Rough figures, taken from calculations and perturbed at random

HfO2 (space group Pca21), La on Hf's site next to Sr on Hf's site by approximate DFT-HSE06 (remark: the host may rearrange around La_Hf–Sr_Hf(0)) => binding energy (positive if they attract) (La_Hf(0) + Sr_Hf(0) → La_Hf–Sr_Hf(0)) 0.6 eV
wurtzite GaN (space group P63mc), Ca on Ga's site next to Sn on Ga's site by approximate DFT-HSE06 => binding energy (positive if they attract) (Ca_Ga(-1) + Sn_Ga(+1) → Ca_Ga–Sn_Ga(0)) 0.6 eV
diamond cubic Si, tin–hydrogen complex (Sn_Si–H_i) by approximate DFT-HSE06 => binding energy (positive if they attract) (Fermi level at the conduction band's bottom) 0.16 eV
4H-SiC, beryllium–sulfur complex (Be_Si–S_C) by approximate DFT-HSE06 => binding energy (positive if they attract) (Be_Si(-2) + S_C(+2) → Be_Si–S_C(0)) 3.67 eV